Approximate values from a learned model for possibly hypothetical materials

| compound | space group | method | sunlight absorbed by an opaque piece [%] |
|---|---|---|---|
| TaTiV<sub>10</sub>Pt<sub>4</sub> | R3m, no. 160 | ML-DFT-r2SCAN | 35.0 |
| CaTa<sub>2</sub>InBr<sub>3</sub> | I4<sub>1</sub>/acd, no. 142 | ML-DFT-r2SCAN | 65.7 |
| MnAl23Rh3 | Fm-3m | ML-DFT-r2SCAN | 34.1 |
| Y6HoMgOs2 | Pmma | ML-DFT-r2SCAN | 43.5 |
| LaMn<sub>2</sub>Ru | R-3m, no. 166 | ML-DFT-r2SCAN | 40.3 |
| Ba<sub>7</sub>SrSnSb<sub>7</sub> | R-3m, no. 166 | ML-r²SCAN+rVV10 | 68.8 |
| Al<sub>2</sub>Co<sub>7</sub>Si<sub>12</sub>Ge | Pm-3, no. 200 | ML-DFT-r2SCAN | 49.2 |
| Cr2Al3 | P4132 | ML-DFT-r2SCAN | 43.3 |
| LiCa<sub>5</sub>Ga<sub>2</sub>Ge<sub>6</sub> | I-42d, no. 122 | ML-DFT-r2SCAN | 54.1 |
| SrNi<sub>2</sub>Cu<sub>4</sub> | I4/mmm, no. 139 | ML-DFT-r2SCAN | 38.6 |
| V2ScO4 | I4/mmm | ML-DFT-r2SCAN | 79.3 |
| La<sub>6</sub>Ti<sub>4</sub>Si<sub>3</sub>Bi | I4/mmm, no. 139 | ML-DFT-r2SCAN | 47.7 |